the AgS4Y5(001) surface (space group C2/m) was studied in ML-DFT (r2SCAN), where its adsorption energy of H by r2SCAN equals -0.94 eV. the Al2HfO6Sr(110) surface (space group C2/c) was studied in an ML model of the study of adsorption in HSE06 (starting from r2SCAN's structures), where its adsorption energy of S by HSE06 equals 0.51 eV. the IrLi2Rh(10-12) surface (space group P-6m2) was studied in an ML model of the study of adsorption in HSE06 (starting from r2SCAN's structures), where its adsorption energy of O by HSE06 equals -1.00 eV. Within ML-DFT (r2SCAN), the B4CoNb2Ti3(012) surface (space group P2/m) is found to have an adsorption energy of H by r2SCAN of -1.24 eV. Within ML-RPBE, the Nb2O2SnTa(0001) surface (space group P63/mmc) is found to have an adsorption energy of S by RPBE of -1.78 eV. Within an ML model of the study of adsorption in HSE06 (starting from r2SCAN+rVV10's structures), the (101) surface of Sr2SeO4 (space group I4/mmm) is found to have an adsorption energy of H2O by HSE06 of -0.72 eV. The (31-1) surface of C15H20N2O2 (space group C2) was studied in an ML model of the study of adsorption in HSE06 (starting from r2SCAN's structures), where its adsorption energy of OH by HSE06 equals 1.38 eV. the IrSrTe(11-21) surface (space group P-62m) was studied in an ML model of the study of adsorption in HSE06 (starting from r2SCAN's structures), where its adsorption energy of CO by HSE06 equals -2.22 eV. the In3Ni12V(110) surface (space group P4/mmm) was studied in ML-RPBE, where its adsorption energy of H by RPBE equals -0.64 eV. the Au14Ga2Ni43(0001) surface (space group P-3) was studied in ML-DFT (r2SCAN), where its adsorption energy of O by r2SCAN equals 2.41 eV. the Ca3CuGa2(121) surface (space group Pnma) was studied in ML-RPBE, where its adsorption energy of Cl by RPBE equals -2.59 eV. Within ML-DFT (r2SCAN), the Ag3Fe5(221) surface (space group Cmmm) is found to have an adsorption energy of CO by r2SCAN of -1.74 eV. the AgPd2S4(111) surface (space group Fd-3m) was studied in ML-DFT (r2SCAN), where its adsorption energy of CH3 by r2SCAN equals 0.32 eV. Within ML-DFT (r2SCAN), the AsBaPd(100) surface (space group P213) is found to have an adsorption energy of H by r2SCAN of -0.12 eV. the AsSc3Te2(01-15) surface (space group R-3m) was studied in ML-BEEF-vdW, on RPBE's structures, where its adsorption energy of H by BEEF-vdW equals -0.46 eV. Within an ML model of the study of adsorption in HSE06 (starting from r2SCAN+rVV10's structures), the Cl2Fr2I4Mo(001) surface (space group I4/mmm) is found to have an adsorption energy of CO by HSE06 of -0.03 eV. The (10-110) surface of Hf5C3Ta2 (space group R-3m) was studied in ML-RPBE, where its adsorption energy of C by RPBE equals 0.23 eV. Within an ML model of the study of adsorption in HSE06 (starting from r2SCAN's structures), the AsC3Sb5(01-15) surface (space group R-3m) is found to have an adsorption energy of H by HSE06 of -0.23 eV. Within ML-DFT (r2SCAN), the CuMnSe2(11-20) surface (space group R3m) is found to have an adsorption energy of H by r2SCAN of 0.04 eV. Within ML-RPBE, the (01-12) surface of Re4As6Se3 (space group R3m) is found to have an adsorption energy of CO by RPBE of -1.37 eV. Within an ML model of the study of adsorption in HSE06 (starting from r2SCAN's structures), the AgCo2HoN(101) surface (space group C2) is found to have an adsorption energy of NH3 by HSE06 of -1.12 eV. the Au8Cu9Pd16Sc3(310) surface (space group P4/m) was studied in an ML model of the study of adsorption in HSE06+D4 (starting from r2SCAN's structures), where its adsorption energy of O by HSE06+D4 equals -0.03 eV. the SbSe6Si(001) surface (space group P4/mmm) was studied in an ML model of the study of adsorption in HSE06+D4 (starting from r2SCAN+D4's structures), where its adsorption energy of CO by HSE06+D4 equals -0.12 eV. the Ge9Pd25(2-1-11) surface (space group P-3) was studied in ML-RPBE, where its adsorption energy of H by RPBE equals -0.40 eV.